ML estimates for real and hypothetical materials

[ML-r²SCAN+rVV10] ErGaAs₂Se₆ (2L) (remark: this method failed a lab check): interfacial work of separation = 0.275 J m-2
[ML-r²SCAN+rVV10] ZrOCl₂ (2L) (remark: this method failed a lab check): interfacial work of separation = 0.200 J m-2
[ML-r²SCAN+rVV10] bilayer CrOI (remark: this method failed a lab check): interfacial work of separation = 0.265 J m-2
[ML-r²SCAN+rVV10] MnCoTe₄ (2L) (remark: this method failed a lab check): interfacial work of separation = 0.512 J m-2
[ML-r²SCAN+rVV10] CdAsSe₃ (2L) (remark: this method failed a lab check): interfacial work of separation = 0.266 J m-2
[ML-r²SCAN+rVV10] Pt₂CuSe₄ (2L) (remark: this method failed a lab check): interfacial work of separation = 0.458 J m-2
[ML-r²SCAN+rVV10] GaNH₃F₃ (2L) (remark: this method failed a lab check): interfacial work of separation = 0.538 J m-2
[ML-r²SCAN+rVV10] ScPSe₄ (2L) (remark: this method failed a lab check): interfacial work of separation = 0.249 J m-2
[ML-r²SCAN+rVV10] Nb₂Te₅ (2L) (remark: this method failed a lab check): interfacial work of separation = 0.363 J m-2
[ML-r²SCAN+rVV10] bilayer PdAsSe (remark: this method failed a lab check): interfacial work of separation = 0.461 J m-2
[ML-r²SCAN+rVV10] bilayer MoO5 (remark: this method failed a lab check): interfacial work of separation = 0.331 J m-2
[ML-r²SCAN+rVV10] NiSeO₃ (2L) (remark: this method failed a lab check): interfacial work of separation = 0.344 J m-2
[ML-r²SCAN+rVV10] TaTe₄Cl (2L) (remark: this method failed a lab check): interfacial work of separation = 0.308 J m-2
[ML-r²SCAN+rVV10] CoBi₂Se₄ (2L) (remark: this method failed a lab check): interfacial work of separation = 0.317 J m-2
[ML-r²SCAN+rVV10] Mg₂Ga₂Se₅ (2L) (remark: this method failed a lab check): interfacial work of separation = 0.250 J m-2
[ML-r²SCAN+rVV10] MnF₂ (2L) (remark: this method failed a lab check): interfacial work of separation = 0.335 J m-2
[ML-r²SCAN+rVV10] FeZrGe₄ (2L) (remark: this method failed a lab check): interfacial work of separation = 0.414 J m-2
[ML-r²SCAN+rVV10] Hg₂N (2L) (remark: this method failed a lab check): interfacial work of separation = 0.396 J m-2
[ML-r²SCAN+rVV10] SnBr₄O₁₂ (2L) (remark: this method failed a lab check): interfacial work of separation = 0.456 J m-2
[ML-r²SCAN+rVV10] LuPSe₃ (2L) (remark: this method failed a lab check): interfacial work of separation = 0.256 J m-2
[ML-r²SCAN+rVV10] PAsO₄ (2L) (remark: this method failed a lab check): interfacial work of separation = 0.306 J m-2
[ML-r²SCAN+rVV10] Al₂Ge₄O₁₁ (2L) (remark: this method failed a lab check): interfacial work of separation = 0.335 J m-2
[ML-r²SCAN+rVV10] HfTeSe₄ (2L) (remark: this method failed a lab check): interfacial work of separation = 0.276 J m-2
[ML-r²SCAN+rVV10] MnI₂ (2L) (remark: this method failed a lab check): interfacial work of separation = 0.198 J m-2